Machine-learning estimates, not calculations

[estimated HSE06] carbon (space group Fd-3m, No. 227), Fe–Cl defect pair (Fe_i–Cl_i) (remark: shallow levels aren't counted): (0/1−) charge transition level below the CBM = 0.65 eV
[ML-HSE06] 3C-SiC (space group F-43m), Br on C's site next to a vacancy of C (remark: shallow levels aren't counted): (3+/2+) charge transition level below the CBM = 1.15 eV
[estimated HSE06] ferroelectric orthorhombic hafnium dioxide, vanadium interstitial defect complexed with a K atom occupying a Hf lattice site (remark: shallow levels aren't counted): (2+/0) charge transition level below the CBM = 5.02 eV